Crystal	Symmetry	System	Theory	Remark	Result
Cu2SiHgB16Te3Se17	Cm	interstitial H	an ML model of the study of a defect (r2SCAN+rVV10, against HSE06's band edges)	further charges may be stable	energy of formation of the defect with the Fermi energy at the gap centre, in the growth limit that favours it 1.36 eV
bismuth	R-3m	dilute La dopant	ML-r2SCAN+rVV10	-	impurity solution energy relative to its pure element -1.31 eV
non-crystalline Ge3Si25S72 (at.%)	-	-	an ML model of a learned potential	-	mass density ρm 1.79 g/cc
non-crystalline Si8Sb3Se89 (at.%)	-	-	ML-r2SCAN+D3	a learned potential made the glass	predicted electronic gap not counting tail states 1.64 eV
GaAs/In0.3125Ga0.6875As0.25Sb0.75, strained to InP (001)	-	-	ML-HSE06 with spin–orbit coupling	this method failed a lab check	valence band lineup (first layer measured from the second layer) -0.58 eV
K2NpSnSe4 (potassium neptunium tin selenide)	P2/m	-	ML-r2SCAN+rVV10	-	hole eff. mass 0.83 m0
LaSbS3 (100) surface	P2_1/c	from the bulk band edges	ML-HSE06	-	ionization potential 5.53 eV
Ta3W(PO4)6	R3	-	ML-r2SCAN+U	-	predicted band gap 1.66 eV
W-Ba compound W5Ba	P-3m1	(01-11)-oriented surface	ML-r2SCAN+rVV10	-	surface energy 1.40 J/m2
Zn-Ga-Bi compound Zn2Ga2Bi	I4/mmm	-	ML-r2SCAN	-	ħω_p 8.23 eV
non-crystalline (HfO2)0.4(ZrO2)0.36(TiO2)0.24	-	-	ML-r2SCAN+rVV10	a learned potential made the glass	Young's modulus E 139 GPa
a-SiO2/(Ca,Zr)Ox/a-HfO2 (Ca:Zr = 50:50 in the interlayer)	-	-	ML-r2SCAN	a learned potential made the glass; this method failed a lab check; the HfO2 is largely crystalline	gate threshold voltage shift -0.494 V
Zr5Pb2B8 (zirconium lead boride)	P3m1	-	ML-r2SCAN	-	formation enthalpy -0.84 eV per atom
PdCu/AlP(001)	-	-	ML-r2SCAN	-	interfacial energy per unit area (γ_int) 0.16 J/m2
CsGdTeSe	P6_3mc	-	ML-r2SCAN+rVV10	-	compression modulus 34.6 GPa
Ni/diamond(110)	-	-	ML-r2SCAN with HSE06 band edges	this method failed a lab check	n-SBH 4.27 eV
CuPd(110) bonded to bixbyite-structured In2O3(110)	-	-	ML-r2SCAN+rVV10 with HSE06 band edges	-	n-SBH 0.21 eV
Cs2BaCd2S4 (cesium barium cadmium sulfide)	C2/m	-	ML-HSE06	-	predicted band gap 2.88 eV
C8H13NO2	P2_1	-	ML-r2SCAN+rVV10	-	CBM effective mass 5.8 m0
Ba7TiN6 (barium titanium nitride)	Pbcn	(120)-oriented surface, from the bulk band edges	ML-HSE06	-	ionization potential 1.89 eV
PtSb/ZnTe(110)	-	-	ML-r2SCAN	-	interfacial energy per unit area (γ_int) 0.68 J/m2
Nd-Ag-Pb compound NdAgPb	P6_3mc	(0001)-oriented surface	ML-RPBE	-	RPBE ΔE_ads(*O) -2.14 eV
scandium carbodiimide	R-3c	Sc-on-N antisite defect	ML-r2SCAN with HSE06 band edges	further charges may be stable	charge-state transition level (0/1-) referenced to the VBM 3.61 eV
non-crystalline Si0.83Y0.12La0.05O1.059N0.57	-	-	ML-r2SCAN	a learned potential made the glass	predicted bandgap with tail states 3.46 eV